Surrogate-model predictions (not simulated directly):

Formula; Space group; System; Functional; Offset of occupied surface levels above the VB edge [eV]
RbSbO2; C2/c; (010) surface; ML-DFT-r2SCAN; 0.130
Mg2Ti3O8; P4_332; (210) surface; ML-DFT-r2SCAN; 0.66
AcCoTcO6; P312; (11-23) surface; ML-DFT-r2SCAN; 0.237
YBiO4; P2_1/c; (001) surface; ML-DFT-r2SCAN; 0.442